According to ML-r²SCAN, Re4Cu [R-3m] has an interband ε2 (3 eV) of 24.8. At the ML-r²SCAN level, MgRhZnAu [P2_1] shows a unscreened plasma energy of free electrons of 5.02 eV. According to ML-r2SCAN+rVV10, SiSnSe4 [P2/m] has a resistivity times mean free path along best axis of 135 ×10⁻¹⁶ Ω m². At the ML-r²SCAN level, Mg8Pd2Al [C2/m] shows a states at the Fermi level of 0.310 per eV per atom. According to ML-r2SCAN+rVV10 shifted to the HSE06 gap, NaCaP [P4/nmm] has an efficiency of an ideal solar cell 0.5 μm thick by direct absorption of 13.0 %. According to ML-r²SCAN, YMg4Ga [P-62m] (remark: probably metallic, and in good metals electrons carry most of the heat) has a minimum lattice thermal conductivity of 0.744 W/(m K). According to ML-r²SCAN, HfIr2Cu [Fm-3m] has a states at Fermi level with spin-orbit coupling of 0.76 per eV per atom. According to ML-r²SCAN, CaAu2GaSn [P4/nmm] has a resistivity times mean free path of 13.7 ×10⁻¹⁶ Ω m². According to ML-r2SCAN+rVV10, a-(ZrO2)0.718(La2O3)0.212(Y2O3)0.071 (remark: a learned potential made the glass) has a mean coordination of the cations of 6.57. According to ML-r2SCAN with HSE06 band edges, O-site B in AgBiOBr2 [Cmcm] (remark: further charges may be stable) has a transition level below conduction band (0/-1) of 1.12 eV. At the ML-r²SCAN level, Ba3Ni7Al2 [R-3m] shows a mean interband ε2 from 800 to 2500 nm of 37.4. According to ML-r2SCAN+rVV10, TlZnInCl6 [P312] has a vibrational free energy (100 K) of 19.1 meV/atom.